Estimates, from a fitted model

For each compound: ML-estimated Debye θ [kelvin]; ML-estimated rigidity modulus [GPa]; ML-estimated thermal conductivity [W m⁻¹ K⁻¹]
NaBa$_2$ReN$_4$: 270 30.8 2.61
Mn$_3$AuP: 300 61 7.8
OCo2P2 (I4/mmm): 480 86 15.4
Li0.8Na0.2: 260 3.38 65
YNiAs$_2$ (No. 129): 310 47.3 10.0
Os0.25Ru0.75: 520 219 96
Ti$_2$Mn$_5$In (No. 63): 400 70 9.2
CrGaFe$_{0.87}$Ni$_{1.13}$: 330 50 7.5
La$_3$Al$_{0.9}$Ga$_{0.1}$N: 260 39.5 15.6
Sc$_2$GeO: 460 64 10.0
Ni2SmB2C: 460 77 25.6
HoSi2Pt: 340 66 19.1
KHo(SiO$_3$)$_2$: 450 42.1 2.59
KGaS2: 250 14.3 2.77
EuAu$_2$Ga$_2$: 180 26.3 22.4
ZrAl4V2: 570 91 14.2
I$_9$Rb$_3$Ru$_2$: 100 5.6 0.53
HfZnSb: 280 55 17.6
Sn$_4$Rh: 250 38.1 16.7
GdTe$_2$Se$_5$: 170 16.2 1.44
YMnGe$_3$: 300 53 6.7
RuSb3: 270 58 4.72
CaZnGe: 340 39.5 3.16
Sn$_2$Al$_3$: 280 27.7 16.7
C$_2$La$_3$Ni$_2$O$_3$ (No. 139): 330 53 6.7
AlIn3: 150 8.8 83
GaPd2Se2: 220 26.8 9.2
BaAg$_{1.83}$Au$_{0.03}$As$_2$: 210 27.9 4.97
VPbS$_2$: 200 26.1 4.14
Mo$_{1.2}$In$_{2.8}$ (No. 229): 270 57 5.8
La(RhGe)$_2$: 310 63 18.1
Sn$_2$Pt$_3$: 240 52 22.7